# Machine-learning estimates for possibly hypothetical materials

Formula, Symmetry, Functional, Remark, top zone-centre optical mode [cm-1]
cubic BaMgCr2O8, P213, ML-DFT (r2SCAN), without LO-TO splitting, 1005
rhombohedral BaCaY4S8, R3m, ML-r2SCAN+rVV10, without LO-TO splitting, 336